Machine-learning estimates, not calculations

We ran ML-r2SCAN+rVV10 on cubic Co (111) on cubic NdSe (100) and found that its work of separation is 2.15 J/m².
We ran ML-r2SCAN+rVV10 on cubic Li (110) on cubic YP (100) and found that its work of separation is 1.08 J/m².
We ran ML-r2SCAN+rVV10 on tetragonal NbPd3 (112) on cubic AlSb (110) (remark: this method failed a lab check: work of separation) and found that its work of separation is 2.17 J/m².
When tetragonal Pd4Se (100) on monoclinic ZrTe3 (001) is calculated with ML-r2SCAN+rVV10, the work of separation is 1.69 J/m².
When tetragonal Nb4N5 (100) on orthorhombic CaBr2 (010) is calculated with ML-r2SCAN+rVV10 (remark: this method failed a lab check: work of separation), the work of separation is 1.21 J/m².
We ran ML-r2SCAN+rVV10 on hexagonal ZrTe (11-20) on cubic Ca (111) and found that its work of separation is 1.51 J/m².
When cubic TiRu (100) on orthorhombic W2C (111) is calculated with ML-r2SCAN+rVV10, the work of separation is 4.76 J/m².
When Pd (001) on a Li2O (110) substrate is calculated with ML-r2SCAN+rVV10 (remark: this method failed a lab check: a work of adhesion's change between two substrates), the work of separation is 1.43 J/m².
We ran ML-r2SCAN+rVV10 on cubic LiZnP (110) on tetragonal PbTiO3 (210) and found that its work of separation is 1.13 J/m².
We ran ML-r2SCAN+rVV10 on cubic Mo3Ge (100) on cubic Nb3Ge (100) and found that its work of separation is 4.76 J/m².
We ran ML-r2SCAN+rVV10 on cubic NaF (100) on cubic Cu3TaSe4 (110) and found that its work of separation is 0.37 J/m².
We ran ML-r2SCAN+rVV10 on orthorhombic Ir2Si (010) on cubic Nb3Pt (110) and found that its work of separation is 5.06 J/m².
We ran ML-r2SCAN+rVV10 on tetragonal K2PdCl4 (001) on tetragonal Ca4As2O (001) and found that its work of separation is 0.66 J/m².
We ran ML-r2SCAN+rVV10 on rhombohedral HgIn (11-20) on tetragonal Ta2Ni (110) and found that its work of separation is 2.92 J/m².
When cubic LaRu2 (100) on rhombohedral As (0001) is calculated with ML-r2SCAN+rVV10, the work of separation is 1.88 J/m².
When cubic YNi2 (110) on tetragonal NiSi3P4 (102) is calculated with ML-r2SCAN+rVV10 (remark: this method failed a lab check: work of separation), the work of separation is 3.3 J/m².
We ran ML-r2SCAN+rVV10 on cubic V (110) on hexagonal CdSe (11-20) (remark: this method failed a lab check: work of separation) and found that its work of separation is 2.23 J/m².
When cubic GaN (110) on orthorhombic SrSi6N8 (100) is calculated with ML-r2SCAN+rVV10, the work of separation is 1.66 J/m².
When cubic TiC (100) on hexagonal Dy (10-10) is calculated with ML-r2SCAN+rVV10, the work of separation is 2.56 J/m².
We ran ML-r2SCAN+rVV10 on tetragonal HfO2 (001) on monoclinic Sr2B2O5 (001) and found that its work of separation is 1.04 J/m².
When cubic CoAl (110) on monoclinic Y2S3 (10-1) is calculated with ML-r2SCAN+rVV10 (remark: this method failed a lab check: work of separation), the work of separation is 1.05 J/m².
We ran ML-r2SCAN+rVV10 on Pm-3n V3Si(100) on Fd-3m HfMo2(100) and found that its work of separation is 5.04 J/m².
We ran ML-r2SCAN+rVV10 on cubic YB12 (111) on cubic LaRu2 (111) and found that its work of separation is 4.54 J/m².
When trigonal Ta2C (01-11) on hexagonal SrCuAs (0001) is calculated with ML-r2SCAN+rVV10 (remark: this method failed a lab check: work of separation), the work of separation is 0.95 J/m².